These calculated values have been blurred a little, so none is exact

Compound	Space group	System	Functional	Remark	Result
wurtzite BeO	P6₃mc, hexagonal	Ta hopping between interstitial positions, q=+5	approximate HSE06 hybrid DFT	r2SCAN's barrier changed by +0.32 eV from the smaller supercell to the larger, so it may not be converged in the cell's size; In r2SCAN another form that isn't compact lies up to 0.2 eV below the one that the barrier counts from	migration barrier in the (0 0 1) plane 2.01 eV
orthorhombic Si₂N₂O	Cmc2₁, orthorhombic	vacancy-assisted diffusion of substitutional S on N sites, q=+2	approximate r2SCAN meta-GGA	At the highest saddle the closed shell isn't the lowest electronic state	ΔE_m ([0 0 1] direction) 4.51 eV
polar orthorhombic HfO₂	Pca2₁, orthorhombic	Zr hopping between interstitial positions, q=+4	approximate HSE06 hybrid DFT	r2SCAN's barrier changed by +0.48 eV from the smaller supercell to the larger, so it may not be converged in the cell's size	ΔE_m ([0 0 1] direction) 3.04 eV
β-Ga₂O₃	C2/m, monoclinic	Ge hopping between interstitial positions, q=+4	approximate r2SCAN meta-GGA	In r2SCAN a form with the displaced host atom further from the guest, or the host further rearranged, lies up to 0.1 eV below the lowest compact form	ΔE_m ([0 0 1] direction) 1.1 eV